Estimates, from a fitted model

ML-estimated total thermal conductivity [W m⁻¹ K⁻¹]
cubic Be0.2Zn0.8S [F-43m, no. 216], 6.8
GaP0.5Sb0.5, 11.1
La2Pt2O7, 5.3
Sr0.1Zn0.9F2, 2.62
Sc0.37Yb1.63Ge2O7 [C2/m], 3.64
Zn0.88TeCd0.12, 4.11
NaAg5O3, 1.18
Ca5HfGe2S11, 1.15
H2.91FeF0.09, 8.4
La3Sb5Zn, 7.9
cubic YPdAs [F-43m, no. 216], 2.38
GdEuO3, 3.81
Li2ZrWO6, 3.40
Tm5(GeP)2, 3.31
PtBr2, 3.78
Cu2BeSnSe4, 3.30
Sc0.97Yb0.03BSe3, 3.16
Al2W3O12, 5.1
AgBaCoMoO6, 1.40
NbAg3Se0.59S3.41, 0.65
Ag2H2N2O7, 0.80
Gd2.97Pb0.03Fe5O12, 4.43
K2SnO2, 1.82
Zr2HfO6, 5.2